# Neural-network predictions (not first-principles results)

When monoclinic C10H12Br4O (P21) is calculated with ML-DFT-HSE06, the predicted E_g is 4.66 eV.

We ran ML-DFT-HSE06 on the (001) facet of triclinic Cs4MgAs2S8 (P-1) (from the bulk band edges) and found that its ionization potential (IP) is 5.16 eV.

We ran ML-r²SCAN+rVV10 on Nb(110) on Mo-ended Mo3Si(110) (A15 structure) (remark: this method failed a lab check) and found that its work of separation is 4.64 J/m^2.

We ran ML-DFT-HSE06 on the (20-21) surface of Pt3SiO8 (P3221) (from the bulk band edges) and found that its ionization potential (IP) is 8.20 eV.

When the SrZrO3/La0.5Bi0.5InO3 heterojunction on BaTiO3(001) is calculated with an ML model of a dielectric-dependent hybrid + spin-orbit coupling (remark: this method failed a lab check), the CBO (La0.5Bi0.5InO3 relative to SrZrO3) is -0.64 eV.

When cubic LuTi3N4 (Pm-3m) is calculated with ML-DFT-r2SCAN, the ω_p is 6.36 eV.

When an isolated S impurity in cubic elemental rhodium (Fm-3m) is calculated with ML-DFT-r2SCAN, the heat of solution with respect to the pure elemental solute is 1.07 eV.

When In0.6875Ga0.3125As0.25P0.75/Al0.5Ga0.5As0.9375Sb0.0625 on In0.625Al0.375As(001) is calculated with ML-HSE06 + spin-orbit coupling (remark: this method failed a lab check), the VBO (In0.6875Ga0.3125As0.25P0.75 relative to Al0.5Ga0.5As0.9375Sb0.0625) is -0.20 eV.

We ran ML-r²SCAN+rVV10 with HSE06 band edges on the TiSi2 (010) (Fddd)/trigonal SiO2 (01-11) contact (remark: this method failed a lab check) and found that its electron barrier height is 3.21 eV.

When the (011) surface of CaHfO3 (Imma) is calculated with ML-DFT-r2SCAN, the surface energy σ is 1.40 J/m^2.

When the (11-1) facet of monoclinic Ca2Au7Al3 (P2/m) is calculated with ML-DFT-r2SCAN, the work function Φ is 4.07 eV.

When orthorhombic ZrMn6Au6 (Immm) is calculated with ML-DFT-r2SCAN, the ω_p is 2.70 eV.

When a monoclinic Zn2V2O7 (110)/cubic Ge (110) heterostructure, fit 3 is calculated with ML-r²SCAN+rVV10 with HSE06 band edges, the VBO (Zn2V2O7 relative to Ge) is -3.17 eV.

When a neutral O vacancy in KNa2PO4 (I-42m) (O-rich) is calculated with ML-DFT-r2SCAN, the E_f is 5.21 eV.

When monoclinic Pb2HfReO6 (C2/m) is calculated with ML-DFT-HSE06, the high-frequency dielectric constant is 6.53.

We ran ML-r²SCAN with HSE06 band edges on Nb on Zr's site in Hf7ZrO16 (P1) (in the growth that favours it most) (remark: further charges may be stable) and found that its energy of defect formation with the Fermi level at the gap centre is 0.20 eV.

When a Se vacancy (V_Se) in tetragonal zinc selenogallate (I-4) is calculated with ML-DFT-HSE06 (remark: further charges may be stable), the transition level ε(0/-) measured from the VBM is 2.06 eV.

We ran ML-r²SCAN with hybrid band edges on amorphous Si1O1.71P0.19 on 4H-SiC (remark: a learned potential made the glass; this method failed a lab check) and found that its CBO (Si1O1.71P0.19 relative to 4H-SiC) is 3.38 eV.

When N on the Se site (N_Se) in orthorhombic Li2MgSiSe4 (Pmn21) is calculated with ML-DFT-HSE06 (remark: further charges may be stable), the transition level ε(0/-) measured from the VBM is 0.85 eV.

We ran ML-DFT-r2SCAN on rhombohedral lithium orthomolybdate (R-3) and found that its effective mass of holes is 14.3 m_0.

We ran ML-r²SCAN+rVV10 on a-Al23.6Bi8La5.2B3.2O60 (remark: a learned potential made the glass) and found that its Young modulus is 91 GPa.

We ran ML-r²SCAN+rVV10 on Ag(111) on YB2(10−11) (aluminium diboride structure) (remark: this method failed a lab check) and found that its work of separation is 2.05 J/m^2.

When tetragonal RbLiZnO2 (I-4m2) (temperature: 300) is calculated with ML-r²SCAN+rVV10, the κ_L (avg., isotopically pure, 300 K, r2SCAN-BTE) is 4.2 W/(m K).

We ran ML-r²SCAN+rVV10 on the (010) surface of SrPb2Se3 (Immm) and found that its ionization potential (IP) is 4.68 eV.

We ran ML-DFT-r2SCAN on monoclinic KDyTe2MoO9 (C2/c) (remark: without LO-TO splitting) and found that its highest optical phonon frequency at Γ is 919 1/cm.

When the MgS/In0.375Ga0.625As heterojunction on GaAs(110) is calculated with ML-HSE06 + spin-orbit coupling (remark: this method failed a lab check), the CBO (In0.375Ga0.625As relative to MgS) is -0.84 eV.

When Be12Sb4O21 (Imm2) is calculated with ML-DFT-r2SCAN, the electron effective mass m* is 0.96 m_0.

We ran ML-DFT-r2SCAN on the interchange of one Zn atom and one Ge atom in tetragonal BaPtZn2Ge (I4mm) (charge: 0) and found that its formation energy of a close antisite pair is 0.23 eV.

We ran ML-r²SCAN+rVV10 on a-Y21.3Al15.4Si2.8O60.6 (remark: a learned potential made the glass) and found that its ρ is 4.30 g cm⁻³.

When a cubic Cs2TeBr6 (111)/cubic ZnS (110) heterostructure is calculated with ML-r²SCAN+rVV10 with HSE06 band edges, the VBO (Cs2TeBr6 relative to ZnS) is -0.47 eV.

When tetragonal Na2PtMnAl4Ge2 (I4/mmm) is calculated with ML-DFT-r2SCAN, the ΔH_f is -0.41 eV per atom.

When a-Ta19.8Si10.2O70 is calculated with ML-DFT-r2SCAN (remark: a learned potential made the glass), the ε(0) is 11.5.